Machine-learning estimates, not calculations

Q: What does estimated r2SCAN+rVV10 give for the Al(001)/orthorhombic perovskite-structured CaSnO3(001) interface (remark: this method failed a lab check: a work of adhesion's change between two substrates)?
A: The work of separation is 2.5 J/m2.

Q: What does estimated r2SCAN+rVV10 give for an orthorhombic CaZrO3(001)/tetragonal ZnSnP2(110) stack?
A: The work of separation is 1.19 J/m2.

Q: What does estimated r2SCAN+rVV10 give for I4/mmm Sr4As2O(001) on Fd-3m Y2Ti2O7(100)?
A: The work of separation is 1.68 J/m2.

Task: estimate the estimated r2SCAN+rVV10 result for a cubic Mo3Ga(110)/tetragonal In(110) stack.
Answer: work of separation 2.97 J/m2

Q: What does estimated r2SCAN+rVV10 give for P42/mnm MoO2(100) on Im-3m Ta(100)?
A: The work of separation is 3.43 J/m2.

Task: estimate the estimated r2SCAN+rVV10 result for a monoclinic ZrO2(11-1)/orthorhombic Si2CN4(100) stack.
Answer: work of separation 1.41 J/m2

Q: What does estimated r2SCAN+rVV10 give for a tetragonal CdAs2(100)/orthorhombic CaCl2(110) stack?
A: The work of separation is 0.34 J/m2.

Task: estimate the estimated r2SCAN+rVV10 result for P6/mmm ScB2(0001) on P63/mmc MoTe2(0001) (remark: this method failed a lab check: work of separation).
Answer: work of separation 1.54 J/m2

Q: What does estimated r2SCAN+rVV10 give for the RuAl(110)/orthorhombic perovskite-structured LaInO3(100) interface (remark: this method failed a lab check: a work of adhesion's change between two substrates)?
A: The work of separation is 2.18 J/m2.

Task: estimate the estimated r2SCAN+rVV10 result for a cubic MgPd(110)/hexagonal LiO(11-20) stack (remark: this method failed a lab check: work of separation).
Answer: work of separation 1.84 J/m2

Q: What does estimated r2SCAN+rVV10 give for a cubic LaSb(100)/cubic Gd2Ti2O7(100) stack (remark: this method failed a lab check: work of separation)?
A: The work of separation is 0.98 J/m2.

Task: estimate the estimated r2SCAN+rVV10 result for Fd-3m MgRh2O4(100) on I-42d CdSiAs2(101).
Answer: work of separation 1.49 J/m2